Estimated by a model fitted to DFT

Within ML-HSE06, substitutional Nb on the Si site as a nearest neighbour of a single C atom replacing N in β-Si3N4 (remark: shallow levels aren't counted) is found to have a transition level below conduction band (-1/-2) of 0.76 eV.

Within ML-estimated HSE06, the Ni_Hf-Zr_Hf pair in baddeleyite-type HfO2 (remark: shallow levels aren't counted) is found to have a +1/0 transition level relative to the CBM (downward) of 5.08 eV.